Estimates, from a fitted model

Columns: ML-estimated refractive index; ML-estimated melting point T_m [K]; ML-estimated bulk modulus [gigapascals]
Na3GaF6 = 1.35 1200 47.9
Cs2Al2ZnH4O10 = 1.60 880 38.0
ordered Cs0.5Na0.5CO (space group P-31c) = 1.66 870 31.8
Rb2SiCl6 = 1.63 720 12.9
K2CuCl4(H2S)2 = 1.71 480 17.9
Ni4SbClO6 = 2.06 1800 119
Y2LuCoO6 (space group P2_1/c) = 2.15 2200 172
BeP2H8F4 = 1.49 340 13.3
Cs2Sr2S3O12 = 1.56 1100 31.2
Tl2Cr2H13S2O16 = 1.68 710 30.6
SrZn(GeO3)2 = 1.81 1500 97
Eu3La5O12 = 2.01 2400 120
KGdTe0.4W1.6O8 (space group C2/c) = 2.00 1500 98
Ag0.05Sb1.615P0.285Te2.9 = 4.76 780 34.0
Na3CuC2ClO6 = 1.59 930 40.9
Er4CdGa2O10 = 1.92 2000 151
Cs2NaAlI6 = 1.86 690 11.5
Rb2Ba2(SeO4)3 = 1.62 1100 35.3
Rb2KInCl6 = 1.58 940 16.8
LiPI2O8 = 1.89 730 36.1
(CH4)2PdI4 = 2.02 460 10.0
ScSbO4 = 2.00 2100 201
Zn0.85In2Co0.15O4 = 2.03 2000 174
Mg(NH3)2Cl2 = 1.59 600 23.1